Output of a DFT surrogate for materials that may not exist (not calculations).

With ML-r²SCAN, we obtain for Ba2Y3Si2O9(BO3) in P21/m an estimated band-gap energy of 5.1 eV.
With ML-r2SCAN+rVV10 with HSE06 band edges, we obtain for the hexagonal PrBr₃(101̄0)/cubic SiGe(110) interface (remark: 4f levels left out) a band offset VBM(PrBr₃) − VBM(SiGe) of -2.7 eV.
Calculations on the (011̄2) facet of potassium lithium aluminum fluoride (K₂LiAlF₆) in No. 166 with ML-r²SCAN yield a surface energy of 0.5 J/m2.
Calculations on barium yttrium tin selenide (Ba₂Y₂SnSe₈) in No. 17 (temp. 300 K) with ML-r2SCAN+rVV10 yield a monoisotopic lattice thermal conductivity of 0.8 W/(m K).
With ML-r2SCAN+rVV10, we obtain for P-3m1 HfSe2(0001) on F-43m GaAs(110) (remark: this method failed a lab check) a work of separation of 0.2 J/m2.
Calculations on a MnNb/ZrO₂ gate stack with ML-r²SCAN (remark: a learned potential made the glass) yield a work of separation W_sep without relaxation of 3.2 J/m2.
Calculations on amorphous Si35Sr33Al28Ti4 oxynitride with 32% N with ML-r²SCAN (remark: a learned potential made the glass) yield a per-atom formation energy of -2.5 eV atom⁻¹.
Calculations on Cr₃Cl₅F in No. 65 with ML-r2SCAN+U yield a shear modulus μ of 11 GPa.
Calculations on PbTiO3/AgNbO3 on LaGaO3(001) with an ML model of a dielectric-dependent hybrid + spin-orbit coupling (remark: this method failed a lab check) yield a band offset CBM(AgNbO₃) − CBM(PbTiO₃) of -0.5 eV.
With ML-HSE, we obtain for Y on Sr's site in Sr4AlNbO8 in P21/c (remark: further charges may be stable) a charge-state transition level (0/−1) referenced to the VBM of 4.5 eV.
With ML-r2SCAN+rVV10, we obtain for non-crystalline ZnO–Ga₂O₃–SnO₂ (77 mol% ZnO, 14.9 mol% Ga₂O₃, 8 mol% SnO₂) (remark: a learned potential made the glass) a Young's modulus of 98 GPa.
Calculations on cubic GaAs(110) contacted by MAX-phase Ti₂AlN(0001) with ML-r2SCAN+rVV10 with HSE06 band edges (remark: this method failed a lab check) yield a Schottky barrier to the conduction band of 0.4 eV.
Calculations on 1L-MoS₂ covered by GaLaO₃ with ML-r2SCAN with hybrid band edges (remark: a learned potential made the glass; this method failed a lab check) yield a conduction-edge offset (GaLaO₃ minus MoS₂) of 2.8 eV.
Calculations on SnCoSi2 in Cmcm with ML-r²SCAN yield a free-carrier plasma frequency of 4.5 eV.
Calculations on Mn₂V₄ZnP₄O₂₄ in No. 7 with ML-r2SCAN+U yield a hole effective mass of 6 m0.
Calculations on amorphous Zr41Fe32Si27 oxide with ML-r2SCAN with HSE06's shift (remark: a learned potential made the glass; this method failed a lab check) yield an estimated Tauc gap energy ET of 4.6 eV.
With ML-r2SCAN+rVV10, we obtain for the Zn(0001)/Mo₂B(101) interface (remark: this method failed a lab check) a work of separation of 3.1 J/m2.
With ML-RPBE, we obtain for the (100) surface of RbMg4Ge4 in I4/m a DFT-RPBE adsorption energy E_ads of C of 3.4 eV.
With ML-HSE, we obtain for lithium magnesium hydride (LiMgH₃) in No. 51 an estimated band-gap energy of 4.2 eV.
With ML-r2SCAN+rVV10 with HSE06 band edges, we obtain for monolayer PdS2 on CoSi2(110) (remark: this method failed a lab check) a Schottky barrier to the conduction band of 0.8 eV.
With ML-HSE, we obtain for Ga on C's site in CO2 in P21/c (remark: further charges may be stable) a charge-state transition level (+1/0) referenced to the VBM of 2.4 eV.
With ML-r2SCAN+rVV10 with HSE06 band edges, we obtain for tetragonal AgTcO₄(001) contacted by tetragonal TiSb₂(101) (remark: this method failed a lab check) a Schottky barrier to the conduction band of 0.2 eV.
With ML-HSE, we obtain for a Ba₂CuFeO₃S(001) slab in No. 129 (from the bulk band edges) an IP of 2.9 eV.
Calculations on an intermetallic Sr₃Au₃Zn₈(011) slab in No. 12 with ML-RPBE yield a DFT-RPBE adsorption energy E_ads of H of 0.0 eV.